# ML estimates (not calculations)

[ML-r2SCAN] AlRhSe₃ in R3m: effective hole mass along the crystallographic c axis = 2.3 mₑ
[ML-r²SCAN+rVV10] RbLa2CuSe3Te in Cmcm: effective hole mass along the crystallographic c axis = 2.8 mₑ
[ML-r2SCAN] Sr₄PdTi₃O₁₂ in P-1: effective hole mass along the crystallographic c axis = 2.6 mₑ
[ML-r2SCAN] SrCdOSe in Pbca: effective hole mass along the crystallographic c axis = 1.8 mₑ